Estimates from a network trained on simulations for real and hypothetical materials.

| formula | symmetry | system | method | remark | result |
|---|---|---|---|---|---|
| CdBe3Te4 | P-43m | - | ML-r2SCAN+rVV10 | - | bulk modulus 56 GPa |
| NaTlRhMo2O3(PO4)3 | P-1 | - | ML-r2SCAN+U | - | shear modulus 44.4 GPa |
| Ti7Co2As2N3 | P4/nmm | - | ML-PBEsol | - | predicted band gap 0.00 eV |
| Ba10H12N8O4 | C2/c | - | ML-HSE06 | - | predicted band gap 3.10 eV |
| amorphous hafnium titanium tantalum oxide (Ti/(Hf+Ti+Ta) = 0.24, Ta/(Hf+Ti+Ta) = 0.08) | - | - | ML-r2SCAN with HSE06's shift | a learned potential made the glass; this method failed a lab check | predicted Tauc gap 4.33 eV |
| TlMo2O2Cl7 | Pmmn | - | ML-r2SCAN+U | - | bulk modulus 13.6 GPa |
| Sr8Ti2Ga7Ge2 | Cmmm | titanium vacancy diffusion, path: the easiest | ML-r2SCAN on a learned potential's paths | - | migration barrier 1.63 eV |
| Al2O3 with a Nb3Pb overlayer | - | - | ML-r2SCAN | a learned potential made the glass; this method failed a lab check | effective work function 4.18 eV |